At the ML-r²SCAN+rVV10 with HSE06 band edges level, Ir(111) on CaO(110) (rock salt structure) shows a φBn of 2.6 eV.